Machine-learning estimates for known or invented materials.

Within ML-DFT (r2SCAN), CuIrTi6 (P-4m2) is found to have a predicted bandgap energy of 0.00 eV.

Y4NiSeS2 (P2/m) was studied in ML-DFT (r2SCAN), where its predicted bandgap energy equals 0.00 eV.